Estimated by a model fitted to DFT

bixbyite In2O3, Ag_i, q = +2 | estimated r2SCAN | migration barrier: 0.77 eV
LaAlO3 (R-3c), +3 state of diffusing Re interstitials, rhombohedral | estimated r2SCAN | rate-limiting migration barrier: 2.18 eV
Si2N2O, +3 state of Cr in interstitial configuration, orthorhombic | ML-estimated r2SCAN | activation energy for migration: 0.72 eV
Sc2O3 (Ia-3), interstitially diffusing Co, q = +1, bixbyite | estimated r2SCAN | migration barrier: 1.34 eV
Al2O3 (R-3c), Ge interstitial in charge state +2, corundum | ML-r2SCAN | migration barrier: 2.51 eV
LiTaO3, S_i(0), rhombohedral | ML-estimated r2SCAN | migration energy: 0.75 eV
GaN, diffusing Fe interstitials carrying total charge 0, wurtzite | ML-predicted r2SCAN | migration enthalpy: 0.98 eV
ZrO2 (P42/nmc), Ti interstitial, q = +1, tetragonal | surrogate HSE06 | migration barrier: 2.17 eV
Ga2O3, diffusing Co interstitials carrying total charge 0, β-phase | surrogate r2SCAN | long-range migration barrier: 0.09 eV
AlAs, W_Al–V_Al pair in the 0 charge state, zinc-blende | ML-estimated r2SCAN | migration enthalpy: 2.23 eV
GaP, Co_i in charge state 0, zinc-blende | ML-HSE06 | kinetic barrier to long-range diffusion: 0.4 eV
Au, Au-site Ba with an adjacent Au vacancy, fcc | ML-estimated r2SCAN | activation energy for migration: 1.72 eV